# A fitted model's guesses for known or invented materials

Within ML-r²SCAN+rVV10 with HSE06 band edges, indium substituting for cadmium in Cd₈Te₇Se (F4̄3m, No. 216) (growth conditions giving the lowest defect formation energy) (remark: further charges may be stable) is found to have a formation energy with Fermi level in mid gap of -0.15 eV.

Within ML-r²SCAN with HSE06 band edges, In on Sn's site in Ba3Sn2 (P43212) (in the growth that favours it most) (remark: further charges may be stable) is found to have a formation energy with Fermi level in mid gap of 0.51 eV.